Estimates for ideal, clean interfaces

cubic Mo$_3$Al$_2$C(100)/cubic HfN(100) / ML-estimated r2SCAN+rVV10 / W$_{sep}$ 3 J/m^2
Pt$_3$Sn(111)/MoN(10$\bar{1}$1) (δ-MoN type) stack / ML-estimated r2SCAN+rVV10 (remark: this method has passed no lab check, and failed one on pairs that react) / W$_{sep}$ 2.7 J/m^2